Properties predicted by machine learning for known or invented materials (not calculations).

| Formula | Symmetry | Theory | Remark | Predicted VBM–CBM gap [eV] |
|---|---|---|---|---|
| La3Sb2P | Immm, no. 71 | ML-HSE06 | - | 0.00 |
| Tb3NS3 | Pnma, no. 62 | ML-HSEsol | 4f levels left out | 2.16 |
| HoHfMn12AlV | C222, no. 21 | ML-HSE06 | 4f levels left out | 0.00 |
| TiNbInPb3O11 | Pnma, no. 62 | ML-HSE06 | - | 1.22 |
| SrTa2S6 | P-1, no. 2 | ML-HSE06 | - | 1.97 |
| manganese molybdate (MnMoO4) | I-43d, no. 220 | ML-HSE06 | - | 4.26 |
| C5Li11F4N2As | P-1, no. 2 | ML-HSE06 | - | 1.90 |
| Sr3BSbN2 | P3, no. 143 | ML-HSE06 | - | 1.59 |
| YGaO3 | I212121, no. 24 | ML-HSE06 | - | 4.94 |
| Cr3ReO8 | P-3m1, no. 164 | ML-HSE06 | - | 1.31 |
| BaYNaS3 | Cmcm, no. 63 | ML-HSE06 | - | 3.01 |
| InTlAl2Te6 | P21 | ML-HSE06 | - | 1.42 |
| K3ZnB5O10 | P21/c, no. 14 | ML-HSE06 | - | 6.11 |
| NaAu2SiS2F3 | P-4, no. 81 | ML-HSE06 | - | 2.71 |
| Zr2MnBi3 | I212121, no. 24 | ML-HSE06 | - | 0.00 |
| LiCa2IO6 | R-3, no. 148 | ML-HSE06 | - | 4.85 |